Approximate values from a learned model for possibly hypothetical materials:

When C28H20N2 in P-1 is calculated with ML-r2SCAN meta-GGA, the optical anisotropy Δn is 0.701.
We ran ML-r²SCAN+rVV10 on Cs2NaLuBr6 in Fm-3m and found that its density-of-states mass md* for holes is 7.4 m0.
When InAg2SbSe2 in P1 is calculated with ML-r²SCAN+rVV10, the Debye temperature is 159 K.
When Na2La2ZrTi3N8 in P212121 is calculated with ML-r²SCAN shifted to the HSE06 gap, the birefringence Δn at 589 nm is 0.224.